Formula; Symmetry; Case; Theory; Result
iron(II) chromate; Cmcm; at 300 K; ML-r2SCAN+U; frequency ω at which the normalized cumulative κL reaches 90% 195 cm-1
CuPdNiTi; I-4m2; -; ML-DFT (r2SCAN); elastic constant C66 120.4 GPa
Mg12In3Cu2Ni; Cmmm; -; ML-DFT (r2SCAN); current spin polarization 22 %
GaAu2Y; Fm-3m; -; ML-DFT (r2SCAN); elastic constant C11 119 GPa